Estimates, from a fitted model

For each compound: ML-estimated band gap E_g [electronvolts]; ML-estimated polycrystalline Young's modulus [GPa]
Ba13As6Rh2N4O25 = 2.03 67
Ca1.4Ba0.6Bi2O7 = 2.29 149
MoSi<sub>3</sub>P<sub>3</sub> = 1.23 225
Mg<sub>0.38</sub>Hg<sub>0.62</sub>ScGaS<sub>4</sub> = 2.41 67
Ge0.98Cu0.02S2 = 2.91 36.0
copper titanate = 2.52 135
KLaP2O6 = 6.53 67
Ga1.69Fe0.31O3 = 3.16 216
FeSiF₇ = 4.32 61
Na<sub>2</sub>ZnSn<sub>3</sub>S<sub>8</sub> (sodium zinc tin sulfide) = 2.41 38.3
rhombohedral InCoAl<sub>2</sub>O<sub>6</sub> (R-3, rhombohedral) = 2.92 277
SnAg<sub>2</sub>TeSe<sub>6</sub> = 1.06 35.9
SrCsPS<sub>4</sub> = 3.92 27.6
Na<sub>0.22</sub>Ti<sub>3.78</sub>Fe<sub>0.88</sub>O<sub>8</sub> (sodium titanium iron oxide) = 1.22 178
BaBi<sub>2</sub>O<sub>4</sub> (barium bismuth oxide) = 3.00 46.0
Ce<sub>3</sub>SbO<sub>3</sub> = 0.99 101